Surrogate-model predictions for possibly hypothetical materials (not simulated directly)

Within ML-r2SCAN0, monoclinic Li6GaNi6F21 in C2/m is found to have an estimated band gap of 7.3 eV.